Output of a DFT surrogate for possibly hypothetical materials (not simulated directly):

At the ML-r2SCAN+rVV10 level, a P-3m1 Ac<sub>2</sub>O<sub>3</sub>(0001)/Cmcm BaPdS<sub>2</sub>(010) junction (remark: this method failed a lab check) shows a work of separation of 0.58 J/m^2.
At the ML-r2SCAN+rVV10 level, a hexagonal GaN(0001)A/orthorhombic LaCrO3(110) stack (remark: this method failed a lab check) shows a work of separation of 2.68 J/m^2.
According to ML-r2SCAN+rVV10, a Pnma SrCaSi(100)/Fd-3m Si(100) junction, fit 4 (remark: this method failed a lab check) has a work of separation of 1.78 J/m^2.
At the ML-r2SCAN+rVV10 level, a P2<sub>1</sub> Te<sub>2</sub>O<sub>5</sub>(001)/Fm-3m K<sub>2</sub>Se(110) junction (remark: this method failed a lab check) shows a work of separation of 0.80 J/m^2.
According to ML-r2SCAN+rVV10, Pm-3m KMgF3(100) on R-3m RbPrSe2(10-14) (remark: this method failed a lab check) has a work of separation of 0.63 J/m^2.
At the ML-r2SCAN+rVV10 level, a Fm-3m LuS(100)/P4<sub>2</sub>/mnm TiO<sub>2</sub>(100) junction (remark: this method failed a lab check) shows a work of separation of 1.77 J/m^2.
According to ML-r2SCAN+rVV10, a Cmcm YGe(010)/R-3m NaErS<sub>2</sub>(0001) junction (remark: this method failed a lab check) has a work of separation of 0.65 J/m^2.
At the ML-r2SCAN+rVV10 level, Cmcm HfGe2(010) on Fm-3m TaN(100), fit 2 (remark: this method failed a lab check) shows a work of separation of 2.28 J/m^2.
According to ML-r2SCAN+rVV10, a Fm-3m VH<sub>2</sub>(111)/Pnma BaSi<sub>2</sub>O<sub>5</sub>(100) junction, fit 2 (remark: this method failed a lab check) has a work of separation of 0.24 J/m^2.
According to ML-r2SCAN+rVV10, I4/mmm Bi2O2Se(103) on P4/nmm TaMoN(001) (remark: this method failed a lab check) has a work of separation of 1.39 J/m^2.
According to ML-r2SCAN+rVV10, a P-6m2 TaN(10-10)/P4<sub>1</sub>2<sub>1</sub>2 TeO<sub>2</sub>(101) junction (remark: this method failed a lab check) has a work of separation of 0.66 J/m^2.
At the ML-r2SCAN+rVV10 level, a Fd-3m Si(100)/Pnma Ca<sub>2</sub>Si(100) junction (remark: this method failed a lab check) shows a work of separation of 1.84 J/m^2.